| formula | symmetry | theory | result |
|---|---|---|---|
| orthorhombic Ag-Zn-In-Pt compound Ag7Zn2InPt2 | Cmmm | ML-r²SCAN | intraband plasma frequency 6.29 eV |
| Y2Hf3Zr10Sc5N20 | Pmmn | ML-r²SCAN | intraband plasma frequency 4.79 eV |
| tetragonal Hf7WN8 (hafnium tungsten nitride) | I-42d | ML-r²SCAN | intraband plasma frequency 4.02 eV |
| hexagonal Ce-Pt compound CePt5 | P6/mmm | ML-r²SCAN | intraband plasma frequency 4.32 eV |
| tetragonal Nb-In-Sn compound Nb5InSn2 | I4/mcm | ML-r²SCAN | intraband plasma frequency 2.60 eV |
| La2PdZn3 | Fmmm | ML-r²SCAN | intraband plasma frequency 3.82 eV |
| cubic Sn4CuTe4Se4 | F-43m | ML-r²SCAN | intraband plasma frequency 2.54 eV |
| hexagonal La4Sc12C (lanthanum scandium carbide) | P-6m2 | ML-r2SCAN, from the Fermi surface | mean intraband plasma frequency 1.56 eV |
| Ni6IrCu | P4/mmm | ML-r²SCAN | intraband plasma frequency 5.20 eV |
| tetragonal Sc-Pd compound Sc3Pd2 | P4/mbm | ML-r²SCAN | intraband plasma frequency 2.49 eV |
| Ti8In2C3O3 | C2/m | ML-r²SCAN | intraband plasma frequency 2.33 eV |
| monoclinic Ga-Co-Sn-Au compound Ga3Co4Sn2Au8 | C2/m | ML-r²SCAN | intraband plasma frequency 3.76 eV |
| cubic Pt3Si7 (platinum silicide) | Im-3m | ML-r²SCAN | intraband plasma frequency 2.99 eV |
| tetragonal Zr-Ru-Ga compound Zr5Ru4Ga | P4/mmm | ML-r²SCAN | intraband plasma frequency 3.11 eV |
| CrSn8 | I4/mmm | ML-r²SCAN | intraband plasma frequency 6.01 eV |
| cubic Nd-Zn-Ir compound Nd2ZnIr7 | Fd-3m | ML-r²SCAN | intraband plasma frequency 2.65 eV |
| trigonal Nb3Si2Ni15Mo9 | P3m1 | ML-r²SCAN | intraband plasma frequency 2.05 eV |
| orthorhombic CaCu5Br2 (calcium copper bromide) | Immm | ML-r²SCAN | intraband plasma frequency 3.75 eV |
| cubic Pd-Hg-Al compound Pd6HgAl | Fm-3m | ML-r²SCAN | intraband plasma frequency 5.01 eV |
| tetragonal Zr-Ti-Au compound Zr2Ti3Au4 | P4_2/nmc | ML-r²SCAN | intraband plasma frequency 2.51 eV |
| SrTa2In9 | P4/mmm | ML-r²SCAN | intraband plasma frequency 3.66 eV |
| K7CuTe | P-6m2 | ML-r²SCAN | Drude plasma frequency calculated with r2SCAN 2.68 eV |
| orthorhombic In4SnBiO (indium tin bismuth oxide) | Cmcm | ML-r²SCAN | intraband plasma frequency 4.52 eV |
| cubic Mg-Al-Cu compound MgAlCu3 | Fm-3m | ML-r²SCAN | intraband plasma frequency 7.74 eV |
| Pt2AgAu3 | Cmcm | ML-r2SCAN+rVV10 | intraband plasma frequency 5.63 eV |
| cubic Ca4Ir7Sb6 (calcium iridium antimonide) | Im-3m | ML-r²SCAN | intraband plasma frequency 2.46 eV |
| MgNiSn4In2 | P4/mmm | ML-r²SCAN | intraband plasma frequency 6.47 eV |
| orthorhombic Dy-Ag-Al compound DyAg5Al7 | Imm2 | ML-r²SCAN | intraband plasma frequency 4.38 eV |
| tetragonal Zr-Ti-Al compound ZrTi2Al4 | I4/mmm | ML-r²SCAN | intraband plasma frequency 3.12 eV |
| Sc2NbN | R-3m | ML-r²SCAN | intraband plasma frequency 3.48 eV |
| Th4Ni2C5 | Pmmm | ML-r²SCAN | intraband plasma frequency 2.95 eV |
| CaNiAgGe2 | Fd-3m | ML-r²SCAN | intraband plasma frequency 5.10 eV |